Estimated by a model fitted to DFT

baddeleyite-type HfO₂, sodium substitutional on hafnium next to an iodine substitutional on oxygen (NaHf–IO) / ML-predicted HSE06 hybrid DFT (remark: shallow levels aren't counted) / (+4/+2) thermodynamic transition level below the conduction band edge 4.92 eV
beta-SiC, phosphorus substitutional on carbon next to a gallium substitutional on silicon (PC–GaSi) / surrogate HSE06 hybrid DFT / Eb (p-type limit, EF = Ev, energy cost of separating the pair) 0.33 eV